Task: estimate the ML-r²SCAN+rVV10 with HSE06 band edges result for Au(100) on top of RbNdO$_{2}$(0001) (remark: this method failed a lab check; 4f levels left out).
Answer: hole barrier 0.69 eV